{"formula": "glassy Si0.49Sr0.39Al0.12O1.55", "xc": "an ML model of a learned potential", "ρ_mass [g/cm³]": 3.3}
{"formula": "glassy Sn0.71Zn0.16Lu0.06Si0.07O1.81", "xc": "ML-r²SCAN+rVV10", "remark": "a learned potential made the glass", "energy of formation [eV per atom]": -1.9}
{"formula": "Nb3IrB4", "sg": "#47", "xc": "ML-r2SCAN meta-GGA", "bare plasma frequency ωpl [eV]": 4.0}
{"formula": "Ag2PdP2O7", "sg": "#15", "xc": "ML-HSE06 hybrid DFT", "predicted E_gap [eV]": 3.1}
{"formula": "amorphous SiO2/HfO2 with an oxide layer of 75% Sm and 25% Ti", "xc": "ML-r2SCAN meta-GGA", "remark": "a learned potential made the glass; this method failed a lab check; the HfO2 is largely crystalline", "Vt shift [V]": -0.36}
{"formula": "Y4MnBe3N7", "sg": "#1", "case": "V_Y⁰ center, yttrium chemical potential at its upper limit", "xc": "ML-r2SCAN meta-GGA", "formation energy [eV]": 5.9}
{"formula": "BaGe4O9", "sg": "#5", "case": "(1 0 -1) slab, from the bulk band edges", "xc": "ML-HSE06 hybrid DFT", "ionisation energy [eV]": 9.0}
{"formula": "Te6Pb5SeO20", "sg": "P-1", "case": "O vacancy", "xc": "ML-DD-RSH-CAM", "remark": "further charges may be stable", "(0/+1) donor level above the valence band [eV]": 2.6}
{"formula": "HfTi2ZnAg3PdAu", "sg": "#5", "xc": "ML-r2SCAN meta-GGA", "E_f [eV per atom]": -0.2}
{"formula": "Y7Cu2AgGe2S16", "sg": "#62", "xc": "ML-r2SCAN meta-GGA", "static relative permittivity": 15}
{"formula": "4H SiC(11-20) on Fm-3m BaF2(110)", "xc": "ML-r²SCAN+rVV10 with HSE06 band edges", "valence band offset Ev(SiC) − Ev(BaF2) [eV]": 5.3}
{"formula": "TiO2(110) (P4_2/mnm)/orthorhombic Sr2Nb2O7(010)", "xc": "ML-r²SCAN+rVV10 with HSE06 band edges", "valence band offset Ev(TiO2) − Ev(Sr2Nb2O7) [eV]": 0.0}
{"formula": "SrBeCdSn2As6", "sg": "#4", "case": "Cd_i center", "xc": "an ML model of the study of a defect (r²SCAN, against HSE06's band edges)", "remark": "further charges may be stable", "defect formation enthalpy at mid-gap EF under the growth conditions most favourable to the defect [eV]": 2.0}
{"formula": "AuSe (2L)", "xc": "ML-r²SCAN+rVV10", "remark": "this method failed a lab check", "work of separation [J/m^2]": 0.40}
{"formula": "orthorhombic W2C(111)/rhombohedral Ba2BiSbO6(10-14)", "xc": "ML-r²SCAN+rVV10 with HSE06 band edges", "remark": "this method failed a lab check", "n-SBH [eV]": 0.9}
{"formula": "Zn3Te2Cl2", "sg": "#115", "xc": "ML-G0W0 with spin-orbit coupling", "predicted E_gap [eV]": 2.7}
{"formula": "Sr2GaTaO6", "sg": "#12", "xc": "ML-r2SCAN meta-GGA", "remark": "without LO-TO splitting", "top zone-centre optical mode [cm-1]": 857}
{"formula": "Zr5Ga2Bi", "sg": "#140", "case": "(3 1 0) slab", "xc": "ML-r2SCAN meta-GGA", "γ_surf [J/m^2]": 1.6}
{"formula": "TbInO3", "sg": "#12", "case": "O_i center", "xc": "ML-r²SCAN with HSE06 band edges", "remark": "further charges may be stable; 4f levels left out", "(0/+1) donor level above the valence band [eV]": 0.9}
{"formula": "Ag4CaSe3", "sg": "#130", "xc": "ML-r²SCAN+rVV10", "E_f [eV per atom]": -0.6}
{"formula": "Rh", "sg": "P63/mmc", "case": "dilute As solute", "xc": "ML-r2SCAN meta-GGA", "E_sol relative to the pure solute element [eV]": -0.3}
{"formula": "La3TeI7 (2L)", "xc": "ML-r²SCAN+rVV10", "remark": "this method failed a lab check", "work of separation [J/m^2]": 0.22}
{"formula": "glassy Hf0.52Ga0.36In0.12O1.76", "xc": "ML-r2SCAN meta-GGA", "remark": "a learned potential made the glass", "εs": 16}
{"formula": "PbCuGe2O6", "sg": "P21/c", "case": "at 300 K", "xc": "ML-r²SCAN+U+rVV10", "lattice thermal conductivity without isotope scattering [W/mK]": 2.0}